Learned estimates of DFT results.

- Ca4MgIr in C2/c, No. 15: ML-r2SCAN interband ε2 (1 eV) 31.2
- RhPdAl3 in Pmma: ML-r2SCAN permittivity at 633 nm (ε2) 9.9
- Ag2Sn5 in Immm, No. 71: ML-r2SCAN reflectance (450 nm) 80.0 %
- Y2OS2 in P21/c, No. 14, Y-site Nd: ML-HSE06 (remark: further charges may be stable; 4f levels left out) transition level below conduction band (0/-1) 0.18 eV
- Ca3Ga2Cl8 in P4/mbm, No. 127: ML-r2SCAN+rVV10 distance to the next valence band 0.000 eV
- La2MoO5 in I4/m, No. 87: ML-r2SCAN+U log moment slope with log volume 0.26
- Sr2MnHfSe5 in Cmc21, No. 36: ML-r2SCAN+rVV10 log moment slope with log volume 0.09
- VNiScIr in Pmmm, No. 47: ML-r2SCAN rms Fermi velocity 3.55 ×10⁵ m/s
- Li2BeSnSe2S2 in C2, No. 5: ML-r2SCAN estimated least direct gap with spin-orbit coupling 2.38 eV
- Sc3GeV2 in P4/mmm: ML-r2SCAN interband ε2 (0.5 eV) 29.9
- Ca7ZrZn4In10Sn2 in Imm2, No. 44: ML-r2SCAN universal anisotropy index 0.256
- ZrTiSe6 in P-1, No. 2, T/K = 300: ML-r2SCAN+rVV10 lattice thermal conductivity in 100 nm grains 1.78 W/(m K)